Surrogate-model predictions for materials that may not exist.

When tetragonal Cs3Ba4CaAsF10 (P4/nmm) is calculated with ML-r²SCAN shifted to the HSE06 gap, the birefringence Δn at 589 nm is 0.073.
We ran ML-r²SCAN+rVV10 shifted to the HSE06 gap on trigonal CsCdAsBr6 (P312) and found that its birefringence Δn at 589 nm is 0.029.